Approximate values: calculated results with some random noise added.

The value we adopt for the approximate r2SCAN+rVV10 work of interfacial separation per unit area of WO₃(010) covered by Au(111) (remark: this method failed a lab check: a work of adhesion's change between two substrates) is 0.66 J/m2.
Question: For Ge on Ga's site next to Zn on Ga's site in β-Ga2O3 (C2/m), what is the relative energy of the most stable configuration found at 4.34 Å separation (q = 0, closest pair set to zero) in approximate r²SCAN? Answer: about 0.34 eV.
The (+/0) CTL above the VBM obtained with approximate PBE0 for a gallium-site vacancy neighboring a substitutional zirconium impurity at the gallium site in β-Ga₂O₃ (remark: the host may rearrange around Zr_Ga–v_Ga(+1); Zr_Ga–v_Ga can rearrange into a lower defect) is 2.2 eV.
[approximate HSE] The E_bind (La_Hf⁻ + W_Hf²⁺ → (La_Hf-W_Hf)⁺, > 0 is attractive) for a substitutional tungsten impurity at the hafnium site neighboring a substitutional lanthanum impurity at the hafnium site in HfZrO₄ (No. 7, ordered alloy) is 0.3 eV.
Evaluating the metastable (4+/3+) CTL above the VBM for an oxygen-site vacancy neighboring a substitutional carbon impurity at the oxygen site in corundum (Al₂O₃) (remark: C_O–v_O(+4) may not be converged) with approximate r²SCAN gives 0.77 eV.
Applied to P63mc BeO(10-10) on I-42d AgInS2(110), approximate r2SCAN+rVV10 with HSE06 band edges gives the valence band offset ΔEv (positive if lower in the substrate) as about -2.6 eV.
We consider Ga substituting for Ge or Si at the Si₀.₅Ge₀.₅/Si(001) heterointerface (areal density 1.69 × 10¹⁴ cm⁻²) (remark: the alloy is an ordered stand-in), for which the approximate r²SCAN segregation energy E_seg from the Si₀.₅Ge₀.₅ interior is about 0.06 eV.
Estimated grain boundary segregation free energy for zirconium in gold at 450 K (approximate r²SCAN): about -0.2 eV.
Approximate HSE06+SOC puts the conduction band offset ΔEc (positive if lower in the first layer) for the junction between InP₀.₈₁₂₅As₀.₁₈₇₅ and In₀.₈₁₂₅Ga₀.₁₈₇₅As₀.₃₁₂₅P₀.₆₈₇₅ on InP(001) at 0.1 eV.
The entry for a native silicon interstitial neighboring a substitutional gold atom in Si (remark: Au_Si–Si_i(0) has rearranged away from the named sites) records the approximate HSE E_bind (neutral defects, > 0 is attractive) as about 3.1 eV.
Using approximate r2SCAN+rVV10 with HSE06 band edges, we find that the valence band offset ΔEv (positive if lower in the top layer) for HfS2 on PdSe2 (remark: this method failed a lab check: barrier for holes) is about 0.76 eV.
